| Formula | Symmetry | Method | Drude plasma frequency [eV] |
|---|---|---|---|
| orthorhombic Mo6Co7AlTi6 | Cmmm | ML-r2SCAN meta-GGA | 2.83 |